{"formula": "Cd3In2B12P12Se5", "sg": "P-1", "case": "Se vacancy", "xc": "ML-DD-RSH-CAM", "remark": "further charges may be stable", "ε(0/−) − E_v [eV]": 1.2}